ML-r2SCAN+rVV10 predicts that Ga (010) deposited on CaF2 (111) (remark: this method failed a lab check) has a work of separation of 0.26 J/m².
ML-r2SCAN+rVV10 predicts that CoAl(110) on IrSi(010) (MnP structure) (remark: this method failed a lab check) has a work of separation of 3.89 J/m².
ML-r2SCAN+rVV10 predicts that Os (0001) deposited on 4H-structured SiC (10−10) (remark: this method failed a lab check) has a work of separation of 3.58 J/m².
ML-r2SCAN+rVV10 gives K (110) deposited on C-terminated Ti3AlC (111) (remark: this method failed a lab check) a work of separation of 1.22 J/m².
ML-r2SCAN+rVV10 predicts that Rh(001) on LaGaO3(010) (orthorhombic perovskite structure) (remark: this method failed a lab check) has a work of separation of 2.41 J/m².
ML-r2SCAN+rVV10 predicts that Pb (111) deposited on OsB2 (210) (remark: this method failed a lab check) has a work of separation of 1.60 J/m².
ML-r2SCAN+rVV10 predicts that Bi (0001) deposited on baddeleyite-structured ZrO2 (111) (remark: this method failed a lab check) has a work of separation of 0.35 J/m².
ML-r2SCAN+rVV10 gives La (111) deposited on TeO2 (101) (remark: this method failed a lab check) a work of separation of 4.50 J/m².
ML-r2SCAN+rVV10 predicts that Au (001) deposited on rutile-structured GeO2 (101) (remark: this method failed a lab check) has a work of separation of 0.93 J/m².
ML-r2SCAN+rVV10 predicts that CuAu (101) deposited on Nb2C (01−12) (remark: this method failed a lab check) has a work of separation of 3.17 J/m².
ML-r2SCAN+rVV10 gives Au (001) deposited on RuO2 (100) (remark: this method failed a lab check) a work of separation of 1.11 J/m².
ML-r2SCAN+rVV10 predicts that Fe (110) deposited on BaF2 (110) (remark: this method failed a lab check) has a work of separation of 0.55 J/m².
ML-r2SCAN+rVV10 gives CoAl (110) deposited on NiSi2 (111) (remark: this method failed a lab check) a work of separation of 3.00 J/m².
ML-r2SCAN+rVV10 predicts that Li(110) on RhSi(110) (FeSi structure) (remark: this method failed a lab check) has a work of separation of 2.36 J/m².
ML-r2SCAN+rVV10 predicts that K (110) deposited on NiSi2 (110) (remark: this method failed a lab check) has a work of separation of 1.21 J/m².
ML-r2SCAN+rVV10 predicts that Ru (0001) deposited on ZnO (11−20) (remark: this method failed a lab check) has a work of separation of 1.85 J/m².